ML-r²SCAN+rVV10 shifted to the HSE06 gap gives Bi2Ag3Al2LiP2Se2 [No. 82] a birefringence at long wavelengths of 0.139. ML-r²SCAN shifted to the HSE06 gap predicts that rubidium hydrogen sulfate [No. 14] has a birefringence at long wavelengths of 0.0249. ML-r²SCAN shifted to the HSE06 gap predicts that Pd2BiF11 [No. 140] has a birefringence at long wavelengths of 0.039. ML-r²SCAN shifted to the HSE06 gap gives BaCd(O2)2 [I41/a] a birefringence at long wavelengths of 0.070.